Machine-learning estimates for materials that may not exist (not simulated directly):

Hf₂₆Ta₂Mo₄Dy₁₉N₁₃ (space group P4/mmm) by ML-DFT (r2SCAN) => elastic shear modulus 75 GPa
non-crystalline 36.1La₂O₃·63.9SiO₂ by an ML model of a learned potential => ρ 4.70 g/cm³
AgIrS₂ (silver iridium sulfide) (space group P6₃/mmc), vacancy on the Ag sublattice by ML-hybrid DFT (HSE06) (remark: further charges may be stable) => E(+1/0) - E_VBM 0.01 eV
amorphous SiO₂/HfO₂ with a mixed-oxide dipole layer (75% Na, 25% Po) by ML-DFT (r2SCAN) (remark: a learned potential made the glass; this method failed a lab check; the HfO2 is largely crystalline) => threshold voltage shift -1.485 V
Ca₂MgGa₂As₄ (calcium magnesium gallium arsenide) (space group C2/m), Ga antisite on the Mg site by ML-hybrid DFT (HSE06) (remark: further charges may be stable) => E(+1/0) - E_VBM 0.56 eV
non-crystalline 62.6SiO₂·22.7B₂O₃·14.7SrO by ML-r2SCAN+rVV10 (remark: a learned potential made the glass) => ρ 2.46 g/cm³
CdZn4Te5 (space group R3m) by ML-HSE06 with spin-orbit coupling where it matters, averaged at 300 K, over all directions => average effective mass of holes with the HSE06 hybrid functional 0.53 m₀
amorphous Si45Al41La14 oxynitride with 8% N by an ML model of a learned potential => ρ 3.22 g/cm³
NaAgCdF₄ (sodium silver cadmium fluoride) (space group Cm) by ML-r2SCAN+rVV10 => predicted electronic band gap 1.79 eV
La0.5Bi0.5ScO3/SrHf0.5Ge0.5O3 on K0.5Na0.5NbO3(001) by an ML model of a dielectric-dependent hybrid + spin-orbit coupling (remark: this method failed a lab check) => conduction band offset (second layer relative to the first layer) 1.87 eV
CoHf₃S₆ (cobalt hafnium sulfide) (space group R3̄), (101̄0) facet by ML-r2SCAN+rVV10 => E_vac − E_F 4.61 eV
non-crystalline Si₀.₆₄Al₀.₁₆B₀.₁Ca₀.₁O₁.₀₅₇N₀.₄₇₅ by ML-r2SCAN+rVV10 (remark: a learned potential made the glass) => energy of formation -2.36 eV/atom
YOF (space group F-43m), (110) surface by ML-DFT (r2SCAN) => VBM depth below vacuum 5.60 eV
Ti3Pd5 on N-terminated diamond(001) by ML-DFT (r2SCAN) => interface energy per unit area 2.03 J m⁻²
KRhF₆ (potassium rhodium fluoride) (space group P1̄), interchange of one K atom and one Rh atom, charge: 0 by ML-DFT (r2SCAN) => formation energy of a close antisite pair 4.16 eV
MgSc₄N₄ (magnesium scandium nitride) (space group I4/m), (310) facet by ML-DFT (r2SCAN) => E_surf 1.27 J m⁻²